junction between LaLu0.25Ga0.75O3 and Ba0.5Ca0.5Sn0.75Ti0.25O3 on a (001) SrTiO3 substrate by an ML model of a dielectric-dependent hybrid with spin–orbit coupling (remark: this method failed a lab check) -> hole barrier from the first layer into the second 0.74 eV